Q: What does ML-r2SCAN+rVV10 give for Hf2Si(101) deposited on RuSb2(010) (remark: this method failed a lab check)?
A: The ideal work of separation (W_sep) is 2.44 J m-2.

Task: estimate the ML-r2SCAN+rVV10 result for ZnGeN2(010) deposited on Cu(110), fit 4 (remark: this method failed a lab check).
Answer: ideal work of separation (W_sep) 2.16 J m-2

Task: estimate the ML-r2SCAN+rVV10 result for SnSe(100) (Pnma) deposited on tetragonal BaTiO3(100) (remark: this method failed a lab check).
Answer: ideal work of separation (W_sep) 0.59 J m-2

Q: What does ML-r2SCAN+rVV10 give for Ba2TiSi2O8(100) deposited on BaS3(001) (remark: this method failed a lab check)?
A: The ideal work of separation (W_sep) is 0.65 J m-2.